ML-r2SCAN with HSE06 band edges predicts that Ta(i) in LaO4Ta (space group P2_1/c, monoclinic) (remark: further charges may be stable) has a (1+/0) defect level above the top of the valence band of 4.4 eV.

ML-r2SCAN+rVV10 predicts that the Os(0001)/Nb2C(0001) interface (remark: this method failed a lab check) has a reversible work per unit area to separate the interface into two free surfaces of 6.2 J/m2.